# Values estimated by a neural network for real and hypothetical materials (not simulated directly)

Q: What does ML-DFT (r2SCAN) give for Ba3Ni2Zn4 (#12)?
A: The predicted band gap is 0.00 eV.

Q: What does ML-DFT (r2SCAN) give for Pr2Sc3Si6Ni6 (#221)?
A: The phonon-limited resistivity at 300 K is 35.7 μΩ cm.

Task: estimate the ML-r2SCANh result for YNpS4 (#166) (remark: without LO-TO splitting).
Answer: top optical phonon 310 cm-1

Q: What does ML-HSE06 + SOC give for the Al0.25Ga0.75Sb/Zn0.9375Cd0.0625Te heterojunction, coherently strained to (001)-oriented GaAs (remark: this method failed a lab check)?
A: The hole barrier from the first layer into the second is 0.73 eV.